{"compound": "h-BN monolayer in contact with Ru(11-20)", "method": "ML-r2SCAN+rVV10 with HSE06 band edges", "remark": "this method failed a lab check", "electron Schottky barrier [eV]": 2.25}
{"compound": "Bi₂Se₃ monolayer in contact with Zn(10-10)", "method": "ML-r2SCAN+rVV10 with HSE06 band edges", "remark": "this method failed a lab check", "electron Schottky barrier [eV]": -0.78}
{"compound": "monolayer BiOBr on NiTe2", "method": "ML-r2SCAN+rVV10 with HSE06 band edges", "remark": "this method failed a lab check", "electron Schottky barrier [eV]": -0.15}
{"compound": "PtS₂ monolayer in contact with Sn(101)", "method": "ML-r2SCAN+rVV10 with HSE06 band edges", "remark": "this method failed a lab check", "electron Schottky barrier [eV]": 0.78}
{"compound": "HfS₂ monolayer in contact with Ni(100)", "method": "ML-r2SCAN+rVV10 with HSE06 band edges", "remark": "this method failed a lab check", "electron Schottky barrier [eV]": 0.43}
{"compound": "monolayer HfSe2 on RhTe2", "method": "ML-r2SCAN+rVV10 with HSE06 band edges", "remark": "this method failed a lab check", "electron Schottky barrier [eV]": 0.33}
{"compound": "monolayer BiOI on NiSi2(111)", "method": "ML-r2SCAN+rVV10 with HSE06 band edges", "remark": "this method failed a lab check", "electron Schottky barrier [eV]": -0.25}
{"compound": "monolayer PdSe2 on Ag(100)", "method": "ML-r2SCAN+rVV10 with HSE06 band edges", "remark": "this method failed a lab check", "electron Schottky barrier [eV]": 0.68}